crystal; space group; case; theory; remark; result
LaFe4Ge2BO13; P2_1, #4; Mg incorporated on the La sublattice; ML-HSE; further charges may be stable; acceptor level (0/1-) above Ev 0.7 eV
Sr(001) on Ga2O3(11−20) (corundum structure); -; -; ML-r2SCAN+rVV10 with HSE06 band edges; -; barrier height ΦBn 0.0 eV
K2TaB4SbO12; P-1, #2; Zr incorporated on the K sublattice; ML-HSE; further charges may be stable; donor level (1+/0) above Ev 4.3 eV
a-Sn0.6Ta0.4O2.2 on top of single-layer WS2; -; -; ML-r2SCAN with hybrid band edges; "a learned potential made the glass; this method failed a lab check"; conduction band discontinuity (barrier for electrons) -0.5 eV
Y2SbAs2; Cmmm, #65; -; ML-HSE; -; predicted bandgap 0.0 eV
Zn2SnO4; I-42d, #122; Sn_Zn + Zn_Sn antisite pair, charge: 0; ML-r²SCAN; -; total energy change on exchanging the positions of two nearby atoms 1.3 eV
ScGa3 on c-BN(110); -; -; ML-r²SCAN; -; interface energy 2.9 J/m^2
Ga2AlAsSe3; Cm, #8; (3 1 -1) facet; ML-r2SCAN+rVV10; -; E_surf 0.7 J/m^2
LiYCeON2; Imm2, #44; -; ML-r2SCAN+rVV10; -; B0 134 GPa
Fe69Ta8B23 metallic glass; -; -; ML-r²SCAN; a learned potential made the glass; energy of formation from the elements 0.0 eV per atom
NbRu(111) [P4/mmm]/NiAs(10-10) [P6_3/mmc] junction; -; -; ML-r2SCAN+rVV10; this method failed a lab check; work of separation per unit area 3.5 J/m^2
amorphous La71Ba11Si10Ge8 oxide; -; -; ML-r2SCAN+rVV10; a learned potential made the glass; energy of formation from the elements -3.5 eV per atom
Ba5In5GaPd; Pm, #6; -; ML-r²SCAN; -; formation enthalpy -0.6 eV per atom
a-(Ga2O3)0.429(ZnO)0.371(WO3)0.2; -; -; ML-r2SCAN+rVV10; a learned potential made the glass; tensile modulus 82 GPa
Ba2TbO3Br; P4/nmm, #129; (0 0 1) facet; ML-r²SCAN; 4f levels left out; ionisation energy 6.3 eV
CaHCl(001) [P4/nmm] on a MgH2(110) [P4_2/mnm] substrate; -; -; ML-r2SCAN+rVV10 with HSE06 band edges; -; valence band offset (CaHCl relative to MgH2) -0.2 eV
non-crystalline Mg0.5Al0.22Si0.21Ta0.07Ox; -; -; ML-HSE; a learned potential made the glass; predicted energy gap including band tails 5.2 eV
MgTi2O5(110) [Cmcm] on a Ca3VN3(100) [Cmcm] substrate; -; -; ML-r2SCAN+rVV10 with HSE06 band edges; -; valence band offset (MgTi2O5 relative to Ca3VN3) -3.4 eV
C16H12Ag2N8; Aem2; -; ML-HSE; -; predicted bandgap 3.1 eV
Ca8Mn6CdFeO21; P6_3/mmc, #194; -; ML-r2SCAN+U; -; predicted bandgap 0.8 eV
HgBeSe2; C2/c, #15; (1 1 -1) facet; ML-r2SCAN+D4; -; ionisation energy 6.0 eV
LaMnNb4Sn2; P4/mmm; -; ML-r²SCAN; -; B0 105 GPa
Ti2V2ZnCr2Cu2; P-6m2, #187; -; ML-r²SCAN; -; intrinsic resistivity at 300 K 78 μΩ cm
Y2RhIr; Fd-3m, #227; -; ML-r²SCAN; -; formation enthalpy -0.9 eV per atom
Ca3GeS; Pm-3m, #221; -; ML-HSE; -; predicted bandgap 0.4 eV
Hf15Zr8Sn6Bi12; C2, #5; -; ML-r²SCAN; -; B0 104 GPa
La2KTe; R-3m, #166; neutral K vacancy, potassium chemical potential at its upper limit; ML-r2SCAN+rVV10; -; formation enthalpy 1.0 eV
amorphous Si49La30B21 oxide; -; -; ML-r2SCAN with HSE06's shift; "a learned potential made the glass; this method failed a lab check"; predicted Tauc-plot optical bandgap 6.5 eV
Rb3Sr2HgAs11P2; Cmc2_1, #36; -; ML-r2SCAN+rVV10; -; formation enthalpy -0.5 eV per atom
amorphous La0.5Sc0.5O0.91N0.39 on 4H-SiC; -; -; ML-r2SCAN with hybrid band edges; "a learned potential made the glass; this method failed a lab check"; conduction band discontinuity (barrier for electrons) -0.1 eV
Ti24CuMo4Pd3; Imma, #74; (1 1 0) facet; ML-r²SCAN; -; work function Φ 3.7 eV
BaCa10Y12Sb3N7; Cmcm, #63; -; ML-r2SCAN+rVV10; -; predicted bandgap 0.0 eV